Approximate values from a learned model for possibly hypothetical materials:

formula & symmetry & functional & remark & result \\
\hline
Ce3Ti2Sn8Ru2 & P31m & ML-r²SCAN & - & E_form -0.52 eV atom⁻¹ \\
KNbO3/BiScO3 on SrHfO3(001) & - & an ML model of a dielectric-dependent hybrid + SOC & this method failed a lab check & Ec(BiScO3) - Ec(KNbO3) 1.08 eV \\
BaFeF5 & P21/c & ML-r2SCAN+U & without LO-TO splitting & top zone-centre optical mode 577 cm-1 \\
Ba0.5Sr0.5HfO3/LaScO3 on SrTiO3(001) & - & an ML model of a dielectric-dependent hybrid + SOC & this method failed a lab check & Ec(LaScO3) - Ec(Ba0.5Sr0.5HfO3) 0.76 eV \\